CsUTe2F (P21/m) by ML-r2SCAN+rVV10 => predicted band gap 0.54 eV
CaY3Zn4 (P4/mmm) by ML-r²SCAN => predicted band gap 0.00 eV